At the ML-r²SCAN level, Th2OsSn in Fm-3m shows a resistivity at 300 K of 54 μΩ cm.
According to ML-PBEsol, RuRhGa2 in P4/mmm has a resistivity at 300 K of 5.4 μΩ cm.